Neural-network predictions

Calculations on single-layer MoSSe (Se side down) contacted by Cd (101̄0) with ML-r2SCAN+rVV10 with HSE06 band edges (remark: this method failed a lab check) yield an electron barrier height of 0.68 eV.

Calculations on (Mo,Tc)Ox-inserted amorphous SiO₂/HfO₂ (inserted cations: 75% Mo, 25% Tc) with ML-DFT-r2SCAN (remark: a learned potential made the glass; this method failed a lab check; the HfO2 is largely crystalline) yield a Vt shift of -0.226 V.

With ML-DFT-r2SCAN, we obtain for an isolated Cu impurity in Al (space group #139) an E_sol relative to the pure solute element of 0.01 eV.

Calculations on the junction between Ga₀.₈₇₅In₀.₁₂₅As and Al₀.₆₈₇₅Ga₀.₃₁₂₅As₀.₉₃₇₅P₀.₀₆₂₅ on a (001) AlAs substrate with ML-HSE06 with spin–orbit coupling (remark: this method failed a lab check) yield a VBO (first layer relative to the second layer) of 0.47 eV.

Calculations on V₃As₄ (space group #176) with ML-DFT-r2SCAN yield an estimated band gap of 0.00 eV.

With ML-DFT-r2SCAN, we obtain for the (20-5) surface of Cs2PbC14Bi6 (space group Pm) a surface energy of 0.29 J m⁻².

With ML-r2SCAN+rVV10, we obtain for R-3 Y6WO12(01-12) on P4/nmm AgLaOS(001) (remark: this method failed a lab check) a work per unit area to separate the interface into two free surfaces of 1.36 J m⁻².

With ML-r2SCAN+rVV10, we obtain for amorphous Zr62Ta32Al6 oxide (remark: a learned potential made the glass) an energy of formation of -3.42 eV per atom.

With ML-DFT-PBEsol, we obtain for FeGa15Si16O48 (space group P31m) a modulus of rigidity (G) of 70 GPa.

Calculations on VAsO₄F (space group #13) with ML-r2SCAN+U and HSE06 yield a low-frequency dielectric constant of 12.0.

Calculations on Cu migration by the interstitial mechanism in Cu2AlLaS4 (space group I-4) (charge: 1, path: the easiest) with ML-HSE06 on a learned potential's paths yield a migration energy of 0.12 eV.

With ML-HSE06 with spin–orbit coupling, we obtain for the junction between Cd₀.₂₅Mg₀.₇₅S₀.₃₇₅Se₀.₃₁₂₅Te₀.₃₁₂₅ and Al₀.₆₂₅In₀.₃₇₅As on a (001) In₀.₆₂₅Al₀.₃₇₅As substrate (remark: this method failed a lab check) a CBO (second layer relative to the first layer) of -0.07 eV.

With ML-r2SCAN with HSE06 band edges, we obtain for interstitial N (Nᵢ) in C₄H₁₂BrN (space group #129) (remark: further charges may be stable) a (0/-1) level relative to the valence band maximum of 3.35 eV.

With ML-r2SCAN+D3, we obtain for amorphous Ge18Ga12Te53As17 (remark: a learned potential made the glass) an estimated Eg (without band tails) of 1.05 eV.

Calculations on SrW₂S₆ (space group #12) with ML-r2SCAN+U and HSE06 yield a low-frequency dielectric constant of 11.3.

With ML-r2SCAN+rVV10 with HSE06 band edges, we obtain for the MgO (100)/SnO₂ (100) heterojunction a VBO (film relative to the substrate) of 0.63 eV.

With ML-r2SCAN+rVV10 with HSE06 band edges, we obtain for a NbPd₃ (001) contact on InN (101̄0) (remark: this method failed a lab check) an electron barrier height of -0.79 eV.

With ML-DFT-r2SCAN, we obtain for a neutral Ag vacancy (VAg) in BaAg₃Ge (space group #129) (Ag-rich regime) an energy of formation of 0.40 eV.

Calculations on CaZnTeSe (space group #160) with ML-r2SCAN+rVV10 yield a hole effective mass of 0.72 m0.

With ML-DFT-r2SCAN, we obtain for KH₃F₄ (space group #147) a conduction-band effective mass of 0.60 m0.

With ML-RPBE, we obtain for the (001) facet of Cd₇Te₁₀ (space group #19) a *OH adsorption energy ΔE from RPBE of 0.99 eV.

With ML-r2SCAN+rVV10, we obtain for Rh (111) on top of CoSi (110) (remark: this method failed a lab check) a reversible work per unit area to separate the interface into two free surfaces of 4.32 J m⁻².

With ML-DFT-r2SCAN, we obtain for an isolated Ga impurity in Pd (space group #194) an E_sol relative to the pure solute element of -2.00 eV.

Calculations on a substitutional Al impurity at the Ca site (AlCa) in NaCa₂ReO₆ (space group #14) with ML-r2SCAN with HSE06 band edges (remark: further charges may be stable) yield a (0/-1) level relative to the valence band maximum of 3.81 eV.

Calculations on the (100) facet of Ta₂MoSi (space group #133) with ML-RPBE yield a *COOH adsorption energy ΔE from RPBE of -1.92 eV.

Calculations on C₂H₉Cl₂NNiO₄ (space group #4) with ML-r2SCAN+U yield a conduction-band effective mass of 32 m0.

With ML-r2SCAN+D3, we obtain for Si₁₆As₅₅Sb₁₂Te₁₇ glass (remark: a learned potential made the glass) an estimated Eg (without band tails) of 1.21 eV.

Calculations on the (001) facet of Y₂Al₂Te₃Se₃ (space group #12) with ML-DFT-r2SCAN yield a valence band maximum below the vacuum level of 5.99 eV.

Calculations on the (010) facet of CrVO₄ (space group #63) (from the bulk band edges) with ML-r2SCAN+U yield a valence band maximum below the vacuum level of 8.30 eV.

Calculations on the junction between Ga₀.₈₇₅In₀.₁₂₅As and In₀.₁₂₅Al₀.₆₂₅Ga₀.₂₅As₀.₃₁₂₅Sb₀.₆₈₇₅ on a (001) GaP substrate with ML-HSE06 with spin–orbit coupling (remark: this method failed a lab check) yield a CBO (second layer relative to the first layer) of -0.22 eV.

Calculations on ScHf₂InN (space group #123) with ML-DFT-r2SCAN yield an estimated band gap of 0.00 eV.

Calculations on Ag3In on In2AsP(001) with ML-DFT-r2SCAN yield an interfacial energy γ of 0.62 J m⁻².